C15H12BrFP2O4 in P1, triclinic
functional: ML-r2SCAN+rVV10
C13: 8 GPa